# Surrogate-model predictions for real and hypothetical materials

Br on Se's site in Cu2CdSiSe2O2 [C2] (in the growth that favours it most) was studied in ML-r²SCAN with HSE06 band edges (remark: further charges may be stable), where its E$_{form}$ (E$_{F}$ at midgap) equals 0.86 eV. Interstitial Zn in AuSiTe3 [R-3] was studied in an ML model of the study of a defect (r²SCAN+rVV10, against HSE06's band edges) (remark: further charges may be stable), where its ΔH$_{f}$ of the defect at E$_{F}$ = E$_{VBM}$ + E$_{g}$/2 in its most favorable growth limit equals 1.36 eV. P on O's site in ZnTa2O6 [P42/mnm] (in the growth that favours it most) was studied in ML-r²SCAN with HSE06 band edges (remark: further charges may be stable), where its E$_{form}$ (E$_{F}$ at midgap) equals 2.30 eV. A Zr$_{\mathrm{V}}$ center in monoclinic GaV$_{3}$O$_{9}$ [C2/c, No. 15] was studied in an ML model of the study of a defect (r²SCAN, against HSE06's band edges) (remark: further charges may be stable), where its ΔH$_{f}$ of the defect at E$_{F}$ = E$_{VBM}$ + E$_{g}$/2 in its most favorable growth limit equals 2.78 eV. Within an ML model of the study of a defect (r²SCAN+rVV10, against HSE06's band edges), a Li$_{\mathrm{Cd}}$ center in orthorhombic Cd$_{4}$Te$_{3}$Se [Pmm2, No. 25] (remark: further charges may be stable) is found to have a ΔH$_{f}$ of the defect at E$_{F}$ = E$_{VBM}$ + E$_{g}$/2 in its most favorable growth limit of 0.31 eV. Within ML-r²SCAN with HSE06 band edges, Gd on In's site in In6TeO12 [R-3] (in the growth that favours it most) (remark: further charges may be stable) is found to have an E$_{form}$ (E$_{F}$ at midgap) of 0.13 eV. A Zn$_{\mathrm{Fe}}$ center in monoclinic FeZnSe$_{2}$ [Cm, No. 8] (at the defect's most favorable μ limit) was studied in ML-r²SCAN+rVV10 with HSE06 band edges (remark: further charges may be stable), where its E$_{form}$ (E$_{F}$ at midgap) equals 0.33 eV. Within ML-r²SCAN with HSE06 band edges, a V$_{\mathrm{Ir}}$ center in rhombohedral KSr$_{3}$Ga$_{3}$Ir$_{2}$O$_{15}$ [R3c, No. 161] (at the defect's most favorable μ limit) (remark: further charges may be stable) is found to have an E$_{form}$ (E$_{F}$ at midgap) of 4.04 eV.